Provenance: each value below was estimated by a machine-learned model emulating the named method, and none was calculated or measured. Some random noise has been added.

Note that the surrogate hybrid DFT (HSE06) cluster binding energy (isolated neutral vacancy and dopants minus the neutral cluster) for a vacancy decorated with one Ga and three C on adjacent substitutional sites in diamond-cubic Ge (Fd-3m) is 0.87 eV.
The surrogate hybrid DFT (HSE06) functional places the trapping energy (energy released when the neutral cluster binds one more neutral interstitial) for interstitial Zr trapped by a vacancy decorated with three B on adjacent substitutional sites in germanium at about 4.93 eV.
We report the surrogate hybrid DFT (HSE06) binding energy (positive if they attract) (between neutral defects) for the Zn_Si-Bᵢ associate in Si-I as about 2.7 eV.
If surrogate hybrid DFT (HSE06) is used for an interstitial Nb atom attached to the vacancy-centred S3V cluster in diamond-cubic germanium (Fd3̄m) (remark: all defects neutral), the resulting incremental interstitial binding energy is about 2.5 eV.
Surrogate hybrid DFT (HSE06) total association energy (energy released when the vacancy and all dopants come together, all species neutral) for a single Mg3GaV defect in diamond-cubic germanium: 3.95 eV.
Entry for an extra H atom between lattice sites held at a vacancy with three Zn on neighbouring lattice sites in diamond cubic Si (Fd-3m): surrogate hybrid DFT (HSE06) sequential binding energy (energy with which the preformed neutral cluster holds one further neutral interstitial) = about 2.98 eV.
With the surrogate hybrid DFT (HSE06) functional, the pair binding energy (isolated defects minus complex) for neutral defects for the Co-Fe pair (Co(Si)–Fe(Si)) in diamond cubic elemental silicon (Fd-3m) works out to 0.5 eV.
In the surrogate hybrid DFT (HSE06) description of one Pd atom in an interstitial position added to a single P3V defect in diamond-cubic Ge (remark: all defects neutral), the binding energy of the added interstitial is 3.6 eV.
In the case of the defect in Si (silicon) made by adding the Mo interstitial to the SnV complex, the trapping energy (energy released when the neutral cluster binds one more neutral interstitial) from surrogate hybrid DFT (HSE06) is 2.08 eV.
Applied to a vacancy decorated with three N and one Sn on adjacent substitutional sites in diamond-cubic germanium (Fd-3m), surrogate hybrid DFT (HSE06) gives the total complex binding energy (summed formation energies of the neutral constituents minus that of the neutral cluster) as 5.5 eV.
According to surrogate hybrid DFT (HSE06), the interstitial trapping energy (energy before capture minus energy after, neutral charge states throughout) for diamond cubic Si (Fd$\bar{3}$m) containing Fe at an interstitial site attached to the vacancy-dopant cluster Te3V equals 1.2 eV.
Evaluating the incremental interstitial binding energy for vanadium at an interstitial site trapped by a vacancy with three S on neighbouring lattice sites in diamond cubic Si (remark: all defects neutral) with surrogate hybrid DFT (HSE06) gives 1.1 eV.
The surrogate hybrid DFT (HSE06) functional places the pairing energy for neutral pair from neutral constituents (energy released on pairing) for a silver–tantalum defect pair (Ag_Ge–Taᵢ) in diamond-cubic Ge (Fd-3m) at 2.3 eV.
The predicted total cluster binding energy for a single ZnS3V defect in α-Ge (remark: all defects neutral), using surrogate hybrid DFT (HSE06), is 7.40 eV.
We report the surrogate hybrid DFT (HSE06) binding energy (> 0 is attractive) for neutral defects for Ca on Si's site next to interstitial S in zinc-blende SiGe (F-43m, an ordered alloy) as 1.8 eV.
